Properties predicted by machine learning for known or invented materials (not calculations):

We ran ML-r²SCAN on ZnSe(001) with a VPt overlayer and found that its specific interface energy γi is 1.18 J m⁻².
We ran ML-r²SCAN on β-Ga2O3(100) with a LaGe overlayer and found that its specific interface energy γi is -3.47 J m⁻².
We ran ML-r²SCAN on NbAl3 on BeTe(001) and found that its specific interface energy γi is 1.31 J m⁻².
We ran ML-r²SCAN on InGaP2(001) with an YS overlayer and found that its specific interface energy γi is 0.06 J m⁻².
When TaRh3 on AlP(110) is calculated with ML-r²SCAN, the specific interface energy γi is 0.57 J m⁻².
When c-BN(001) with a LuSi overlayer is calculated with ML-r²SCAN, the specific interface energy γi is 2.99 J m⁻².
When Cd on CdTe(001) is calculated with ML-r²SCAN, the specific interface energy γi is 0.39 J m⁻².
We ran ML-r²SCAN on Si(111) with an Er5Si3 overlayer, with segregated F and found that its specific interface energy γi is -1.16 J m⁻².